Calculated results with some random noise added

Task: estimate the approximate HSE06 result for a nearest-neighbor V_C–Ge_Si pair in 4H-SiC [P6₃mc].
Answer: binding energy (positive if they attract) (Ge_Si(0) + v_C(+1) → Ge_Si–v_C(+1)) 0.23 eV

Task: estimate the approximate HSE06 result for a nearest-neighbor Si_Zr–Si_Zr pair in monoclinic ZrO₂ [P2₁/c].
Answer: transition level above valence band (+1/0) 0.5 eV